Surrogate-model predictions for possibly hypothetical materials.

ML-r2SCAN + SOC run on Ba2Zn2CdTeSeO7 (Fm-3m) finished: E_g (r2SCAN+SOC) = 0.7 eV
ML-r2SCAN run on PZr (I41/amd) finished: atomisation energy per atom = 6.0 eV per atom
ML-r2SCAN run on VRhZn (Pmmm) finished: lowest of the three principal unscreened plasma energies = 2.6 eV
ML-r2SCAN run on Al4Ga2SiAu3 (P3m1) finished: stiffness matrix element C11 = 146 GPa
ML-r2SCAN run on RuRhZnSn (F-43m) finished: v_F,rms = 8 ×10⁵ m/s
ML-r2SCAN+U run on Y2Mo2O9 (R-3c) finished: largest atomic magnetic moment = 0.8 μB
ML-r2SCAN run on amorphous Ni86In10Ge4 (remark: a learned potential made the glass) finished: mean coordination number = 12
ML-r2SCAN+U shifted to the HSE06 gap run on Ac2NiPtO6 (C2/m) finished: estimated absorption edge offset above E_g = 0.40 eV